Machine-learning estimates, not calculations

ML-estimated r²SCAN+rVV10 run on Pnma ThS2(100) on P-4m2 InGaAs2(100) [zincblende (110)] finished: work per unit area to separate the interface into two free surfaces = 0.49 J m-2
ML-estimated r²SCAN+rVV10 run on Pt₂Si (112) [I4/mmm]/Pr₂O₃ (110) [Ia-3] (remark: this method failed a lab check: work of separation) finished: work per unit area to separate the interface into two free surfaces = 1.75 J m-2
ML-estimated r²SCAN+rVV10 run on P42/mnm NiF2(110) on F-43m SiGe(110) finished: work per unit area to separate the interface into two free surfaces = 1.09 J m-2
ML-estimated r²SCAN+rVV10 run on TaRu (110) [P4/mmm]/Cr₂O₃ (0001) [R-3c] (remark: this method failed a lab check: work of separation) finished: work per unit area to separate the interface into two free surfaces = 3.24 J m-2